Estimated by a model fitted to DFT

estimated r2SCAN+rVV10 predicts that Cd(0001) bonded to BaSO$_{4}$(100) (remark: this method failed a lab check: a work of adhesion's change between two substrates) has a work of separation of 0.36 J m-2.

estimated r2SCAN+rVV10 predicts that a film of cubic HfRu(110) on β-TeO$_{3}$(10-11) (remark: this method failed a lab check: work of separation) has a work of separation of 6.22 J m-2.

estimated r2SCAN+rVV10 gives Pnma PtSi(101) on Fm-3m ZrC(100) a work of separation of 2.63 J m-2.

estimated r2SCAN+rVV10 gives a film of MoSi2-type OsAl$_{2}$(001) on rhombohedral Bi$_{2}$GeTe$_{4}$(0001) a work of separation of 0.89 J m-2.

estimated r2SCAN+rVV10 gives a film of hexagonal Zn(0001) on orthorhombic Co$_{2}$Si(100) a work of separation of 3.21 J m-2.

estimated r2SCAN+rVV10 gives Pm-3m LiTl(111) on R-3m PdCoO2(0001) a work of separation of 3.25 J m-2.

estimated r2SCAN+rVV10 predicts that a film of tetragonal Sn(100) on rutile IrO$_{2}$(100) has a work of separation of 2.19 J m-2.

estimated r2SCAN+rVV10 gives a film of hexagonal InN(11-20) on rhombohedral SrCN$_{2}$(01-12) a work of separation of 0.82 J m-2.

estimated r2SCAN+rVV10 predicts that a film of 1:2 ordered perovskite Ba$_{3}$MgNb$_{2}$O$_{9}$(0001) on orthorhombic LaGaO$_{3}$(110) has a work of separation of 1.87 J m-2.

estimated r2SCAN+rVV10 predicts that a film of orthorhombic CaAg(001) on CsCl-type HoHg(100) has a work of separation of 1.88 J m-2.

estimated r2SCAN+rVV10 predicts that I41/amd ThCl4(101) on I-43m Li3NbO4(110) has a work of separation of 0.85 J m-2.

estimated r2SCAN+rVV10 gives Fm-3m Co2MnSn(100) on P4/nmm HfSiS(001) a work of separation of 1.89 J m-2.

estimated r2SCAN+rVV10 gives a film of tetragonal CrO$_{2}$(101) on D03 LaMg$_{3}$(110) a work of separation of 3.79 J m-2.

estimated r2SCAN+rVV10 predicts that I4/mcm Hf2Si(001) on Fm-3m SrTe(100) (remark: this method failed a lab check: work of separation) has a work of separation of 1.26 J m-2.

estimated r2SCAN+rVV10 gives Im-3m Nb(110) on Fm-3m K2S(111) (remark: this method failed a lab check: work of separation) a work of separation of 0.4 J m-2.

estimated r2SCAN+rVV10 predicts that a film of fcc Cu(110) on tetragonal BaTiO$_{3}$(110) (remark: this method failed a lab check: work of separation) has a work of separation of 1.08 J m-2.